Estimated by a model fitted to DFT

crystal & system & theory & complex binding energy with E_F at the conduction band's bottom [eV] \\
\hline
monoclinic HfO2 & complex of a V_O vacancy and a Na atom at an interstitial site & ML-HSE06 & 1.27 \\